Estimated by a model fitted to DFT

When the Te_O–S_O pair in alpha-quartz silicon dioxide (P3_221) is calculated with estimated HSE06, the binding energy for neutral pair from neutral constituents (energy cost of separating the pair) is 0.39 eV. We ran surrogate HSE06 on the C_i–V_F pair in alpha-calcium fluoride and found that its binding energy for EF at midgap (energy cost of separating the pair) is 0.88 eV. When the N_P–Ga_P pair in InP (indium(III) phosphide) is calculated with ML-HSE06, the binding energy for Ga_P′ + N_P× ⇌ (Ga_P-N_P)′ (energy cost of separating the pair) is 0.26 eV. We ran estimated HSE06 on the Nb_In–Fe_Ga pair in monoclinic InGaZnO4 (IGZO) (P2/m) (ordered alloy phase) and found that its binding energy for Fe_Ga× + Nb_In•• ⇌ (Fe_Ga-Nb_In)•• (energy cost of separating the pair) is 0.06 eV. We ran surrogate HSE06 on In on Ge's site next to Zn on Ge's site in diamond-cubic Ge (Fd-3m) and found that its binding energy for EF at the CBM (energy cost of separating the pair) is -0.88 eV. We ran ML-predicted HSE06 on the Li_i–Ge_Ga pair in GaN (gallium(III) nitride) and found that its binding energy for EF at the CBM (energy cost of separating the pair) is -0.47 eV. We ran ML-predicted HSE06 on the Si_Zr–Lu_Zr pair in monoclinic zirconium dioxide (P2_1/c) and found that its binding energy for Fermi level at the host's own trapped hole's level (energy cost of separating the pair) is 0.4 eV. When the Na_i–Co_i pair in corundum (aluminum oxide) is calculated with ML-estimated HSE06, the binding energy for Co_i• + Na_i• ⇌ (Co_i-Na_i)•• (energy cost of separating the pair) is -0.19 eV. We ran ML-predicted HSE06 on a vanadium atom occupying a germanium lattice site paired with a palladium atom occupying a germanium lattice site in zinc-blende Si0.5Ge0.5 (ordered alloy phase) and found that its binding energy for neutral pair from neutral constituents (energy cost of separating the pair) is 0.91 eV. We ran ML-HSE06 on the K_i–Au_C pair in 4H-silicon carbide and found that its binding energy for Au_C′′′ + K_i• ⇌ (Au_C-K_i)′′ (energy cost of separating the pair) is 1.98 eV. When the Zn_W–Ga_W pair in 2H-tungsten diselenide is calculated with ML-HSE06, the binding energy for Ga_W• + Zn_W× ⇌ (Ga_W-Zn_W)• (energy cost of separating the pair) is 0.72 eV. We ran ML-HSE06 on the Cr_i–V_N pair in beta-silicon nitride and found that its binding energy for neutral pair from neutral constituents (energy cost of separating the pair) is 4.16 eV. We ran ML-estimated HSE06 on Al on C's site next to interstitial Cu in C (Fd-3m) and found that its binding energy for neutral pair from neutral constituents (energy cost of separating the pair) is 4.29 eV. When the Ga_Hf–Cd_Hf pair in monoclinic ordered Hf0.5Zr0.5O2 (Pc) (ordered alloy phase) is calculated with ML-HSE06, the binding energy for Fermi level at the host's own trapped hole's level (energy cost of separating the pair) is 0.77 eV. We ran ML-estimated HSE06 on the Li_i–N_O pair in MgO (magnesia) and found that its binding energy for N_O• + Li_i• ⇌ (N_O-Li_i)•• (energy cost of separating the pair) is -0.37 eV. We ran estimated HSE06 on the W_Zn–Hf_Zn pair in ZnTe (zinc telluride) and found that its binding energy for Hf_Zn× + W_Zn× ⇌ (Hf_Zn-W_Zn)× (energy cost of separating the pair) is 0.38 eV.